# ML estimates for materials that may not exist

Q: What does ML-r²SCAN give for Al₈₀Ta₁₁La₉ amorphous alloy (remark: a learned potential made the glass)?
A: The mass density is 5.03 g/cm^3.

Q: What does ML-r²SCAN+rVV10 give for amorphous 40ZnO·36PbO·24ZrO₂ (remark: a learned potential made the glass)?
A: The mass density is 6.78 g/cm^3.